Learned estimates of DFT results for materials that may not exist (not simulated directly)

Formula	Symmetry	Functional	Rigidity modulus [GPa]
NScZr	Imma	ML-DFT-r2SCAN	67
Ca7NdGa4W4S24	P1	ML-r2SCAN+U	22.2
Al4CoNi2	R-3m	ML-DFT-r2SCAN	104
Ga5N6Ni2Sr	P4/mmm	ML-DFT-r2SCAN	73